Crystal; Theory; Remark; CBM of In0.4375Al0.5625As0.4375Sb0.5625 relative to InAs0.9375Sb0.0625 [eV]
InAs0.9375Sb0.0625/In0.4375Al0.5625As0.4375Sb0.5625 on In0.5625Al0.4375Sb(001); ML-HSE06 + spin-orbit coupling; this method failed a lab check; 0.93